{"formula": "Mg₁₇Tm₂", "sg": "R3̄m, No. 166", "xc": "ML-DFT-r2SCAN", "resistivity times mean free path along best axis [×10⁻¹⁶ Ω m²]": 19.5}
{"formula": "Al₃Au₈La₃", "sg": "C2/m, No. 12", "xc": "ML-DFT-r2SCAN", "resistivity times mean free path along best axis [×10⁻¹⁶ Ω m²]": 15.0}
{"formula": "AlAu₆Ba₂Zn", "sg": "R3̄m, No. 166", "xc": "ML-DFT-r2SCAN", "resistivity times mean free path along best axis [×10⁻¹⁶ Ω m²]": 17.0}
{"formula": "Au₃SnTl", "sg": "P1, No. 1", "xc": "ML-DFT-r2SCAN", "resistivity times mean free path along best axis [×10⁻¹⁶ Ω m²]": 15.7}
{"formula": "PdRhTe₆", "sg": "R3̄, No. 148", "xc": "ML-r²SCAN+rVV10", "resistivity times mean free path along best axis [×10⁻¹⁶ Ω m²]": 16.2}
{"formula": "Al₃InPd₂Pt₂Y₂", "sg": "P4̄m2, No. 115", "xc": "ML-DFT-r2SCAN", "resistivity times mean free path along best axis [×10⁻¹⁶ Ω m²]": 9.9}
{"formula": "Pt₂Zn₃Zr", "sg": "P6/mmm, No. 191", "xc": "ML-DFT-r2SCAN", "resistivity times mean free path along best axis [×10⁻¹⁶ Ω m²]": 7.5}
{"formula": "Al₄CoZn₂", "sg": "R3̄m, No. 166", "xc": "ML-DFT-r2SCAN", "resistivity times mean free path along best axis [×10⁻¹⁶ Ω m²]": 11.1}
{"formula": "Cu₉TiZr₂", "sg": "P4/mmm, No. 123", "xc": "ML-DFT-r2SCAN", "resistivity times mean free path along best axis [×10⁻¹⁶ Ω m²]": 12.4}
{"formula": "MgPd₃Sb₄Zr₂", "sg": "P4̄m2, No. 115", "xc": "ML-DFT-r2SCAN", "resistivity times mean free path along best axis [×10⁻¹⁶ Ω m²]": 22.8}
{"formula": "IrMo₅Nb₆", "sg": "Immm, No. 71", "xc": "ML-DFT-r2SCAN", "resistivity times mean free path along best axis [×10⁻¹⁶ Ω m²]": 9.8}
{"formula": "AsIr₈Y₂", "sg": "Amm2, No. 38", "xc": "ML-DFT-r2SCAN", "resistivity times mean free path along best axis [×10⁻¹⁶ Ω m²]": 12.8}
{"formula": "Al5Rh3", "sg": "P4/mmm", "xc": "ML-DFT-r2SCAN", "resistivity times mean free path along best axis [×10⁻¹⁶ Ω m²]": 15.3}
{"formula": "LaRh12B6", "sg": "R-3m", "xc": "ML-DFT-r2SCAN", "resistivity times mean free path along best axis [×10⁻¹⁶ Ω m²]": 12.8}
{"formula": "Ba₃Pd₂Sb₃", "sg": "Cmcm, No. 63", "xc": "ML-r²SCAN+rVV10", "resistivity times mean free path along best axis [×10⁻¹⁶ Ω m²]": 27.9}
{"formula": "CeCoSi₂", "sg": "P2₁/m, No. 11", "xc": "ML-DFT-r2SCAN", "resistivity times mean free path along best axis [×10⁻¹⁶ Ω m²]": 21.1}